README: all listed values are machine-learned estimates of what the stated method would give and should not be cited as calculations or measurements. Some random noise has been added.

Here the work of separation (relaxed, with the impurity staying on whichever surface gives the lower energy) for Ir(111) deposited over an amount of boron equivalent to 0.81 ML on Pd$_2$Si(0001) (Fe2P type) (remark: this method has passed no lab check, and failed one on pairs that react) is given by surrogate r2SCAN+rVV10 as about 3.1 J/m².
When Pd(001) on Li$_3$PO$_4$(010) (lithiophosphate type) with 3.4e14 atoms/cm² of hydrogen between them (remark: not checked against measurements) is treated with surrogate DFT (r2SCAN), the impurity-modified work of separation is about 0.4 J/m².
The surrogate r2SCAN+rVV10 prediction for the interfacial work of separation (both surfaces relaxed, impurity retained by the one that binds it more strongly) of Pb(001) in contact with Mo$_2$C(101) (ζ-Fe2N type) across an interface containing 1.30 ML of silicon (remark: this method has passed no lab check, and failed one on pairs that react) is 1.0 J/m².
Estimated interfacial work of separation for the Nb(110)/LaScO$_3$(010) (orthorhombic perovskite type) boundary decorated with fluorine at a coverage of 0.44 ML (remark: not checked against measurements) (surrogate DFT (r2SCAN)): about 1.88 J/m².
With surrogate r2SCAN+rVV10, the relaxed separation work for an interface holding chlorine at an areal density of 11.6 nm^-2 between Cr(110) and Ni$_2$Si(100) (Co2Si type) (remark: this method has passed no lab check, and failed one on pairs that react) is 0.59 J/m².
